Machine-learning estimates, not calculations

Calculations on Ga on N's site next to Si on B's site in h-BN in P63/mmc with ML-HSE06 (remark: shallow levels aren't counted) yield an energy of the +1/0 transition above the valence band top of 2.44 eV.

Calculations on a complex of substitutional Mg on the Hf sublattice and a K atom at an interstitial site in HfSiO4 in I41/amd with ML-estimated HSE06 (remark: shallow levels aren't counted) yield a ε(-1/-3) above the valence band maximum of 7.1 eV.

With ML-estimated HSE06, we obtain for substitutional Sc on the Al sublattice beside Re on the Al site in α-Al2O3 (remark: shallow levels aren't counted) a position of the +3/+2 level above the VBM of 1.21 eV.

With ML-HSE06, we obtain for a fluorine atom occupying a selenium site paired with a V_Se vacancy in sphalerite ZnSe (remark: shallow levels aren't counted) a +3/+1 ionization level above the VBM of 1.03 eV.

With surrogate HSE, we obtain for a N interstitial defect paired with a vanadium interstitial defect in monoclinic HfO$_2$ in P2$_1$/c, #14 (remark: shallow levels aren't counted) a (+/0) defect level above the top of the valence band of 2.81 eV.

Calculations on substitutional B on the Ga sublattice next to an extra, interstitial Fe atom in wurtzite GaN in P63mc with surrogate HSE06 (remark: shallow levels aren't counted) yield a +3/+2 ionization level above the VBM of 0.2 eV.

Calculations on a nearest-neighbor pair of W substituting for Zr and La substituting for Zr in monoclinic ZrO2 in P21/c with ML-HSE06 (remark: shallow levels aren't counted) yield a transition level above valence band (0/-1) of 3.74 eV.

With ML-estimated HSE06, we obtain for the As_Si-O_Si pair in quartz (SiO2) in P3221 (remark: shallow levels aren't counted) a position of the -2/-3 level above the VBM of 6.23 eV.

Calculations on O replacing a Te atom paired with a missing Cd atom in zinc-blende CdTe with ML-HSE06 (remark: shallow levels aren't counted) yield a thermodynamic charge transition level (0/-2) from the valence band of 0.6 eV.

With ML-HSE06, we obtain for the Cl_O-W_Ga complex in β-Ga2O3 (remark: shallow levels aren't counted) a location of ε(+2/+1) above the valence band edge of 2.95 eV.

With ML-HSE06, we obtain for C on the N sublattice and substitutional Mn on the Al site side by side in wurtzite AlN in P63mc (remark: shallow levels aren't counted) a transition level above valence band (0/-1) of 2.3 eV.

With ML-predicted HSE06, we obtain for the Ca_Ga substitutional defect in the first coordination shell of the Ag-on-Ga substitution in zinc-blende GaP (remark: shallow levels aren't counted) a -2/-3 ionization level above the VBM of 1.29 eV.

Calculations on one Si atom in place of a host Y atom paired with Se at a site normally held by O at nearest-neighbour distance in cubic Y2O3 with ML-estimated HSE06 (remark: shallow levels aren't counted) yield a ε(+3/+1) referenced to the valence band edge of 1.34 eV.

With ML-estimated HSE06, we obtain for a complex of palladium at a silicon site and a S_Si substitution in c-Si (remark: shallow levels aren't counted) a ε(+1/0) − E_V of 0.67 eV.

Calculations on one B atom in place of a host C atom with Se on the C sublattice as its nearest neighbour in diamond (C) with ML-estimated HSE06 (remark: shallow levels aren't counted) yield a transition level above valence band (0/-1) of 4.64 eV.

With ML-estimated HSE06, we obtain for the Na_Ge-S_O pair in quartz-type GeO2 (remark: shallow levels aren't counted) a thermodynamic charge transition level (+3/+2) from the valence band of 1.44 eV.

Calculations on Br occupying one N site with substitutional Fe on the Si site as its nearest neighbour in β-Si3N4 with ML-HSE06 (remark: shallow levels aren't counted) yield a position of the +1/0 level above the VBM of 2.51 eV.

With ML-predicted HSE06, we obtain for the nearest-neighbour configuration of a single Cl interstitial and substitutional Se on the O site in anatase TiO2 (remark: shallow levels aren't counted) a thermodynamic charge transition level (+7/+5) from the valence band of 1.23 eV.

Calculations on K at a site normally held by In next to the La-on-Ga substitution in InGaZnO4 in P2/m (an ordered alloy) with ML-HSE06 (remark: shallow levels aren't counted) yield a 0/-1 level relative to the VBM of 1.03 eV.

With ML-predicted HSE06, we obtain for a nearest-neighbor pair of an O vacancy and a vacancy on the O site in periclase (MgO) (remark: shallow levels aren't counted) a ε(+2/+1) − E_V of 3.26 eV.

With surrogate HSE06, we obtain for aluminum on the silicon site paired with an Al_Si substitution in 3C-SiC in F-43m (remark: shallow levels aren't counted) a 0/-1 thermodynamic level (from VBM) of 0.28 eV.

Calculations on the Br_O-C_O pair in zircon, ZrSiO4 with ML-estimated HSE06 (remark: shallow levels aren't counted) yield a 0/-1 level, VBM-referenced of 3.38 eV.

Calculations on the first-neighbour pair formed by Ti substituting for Al and a single Cl atom replacing As in B3 AlAs with ML-HSE06 (remark: shallow levels aren't counted) yield a position of the +1/0 level above the VBM of 1.68 eV.

Calculations on interstitial H in the first coordination shell of an interstitial Ni atom in rutile SnO2 with estimated HSE06 (remark: shallow levels aren't counted) yield a +2/+1 thermodynamic level (from VBM) of 1.98 eV.

Calculations on a complex of P substituting for Hf and Sc substituting for Hf at nearest-neighbour separation in HfZrO4 in Pc (an ordered alloy) with ML-predicted HSE06 (remark: shallow levels aren't counted) yield a ε(0/-2) referenced to the valence band edge of 4.39 eV.

Calculations on a F atom occupying a S site paired with Mg in place of one Mo atom in bulk 2H-MoS2 with surrogate HSE06 (remark: shallow levels aren't counted) yield a -1/-2 level relative to the VBM of 0.79 eV.

Calculations on barium at a scandium site paired with a potassium atom at an interstitial site in cubic Sc2O3 with surrogate HSE06 (remark: shallow levels aren't counted) yield a (+2/+1) level measured from the valence band maximum of 0.67 eV.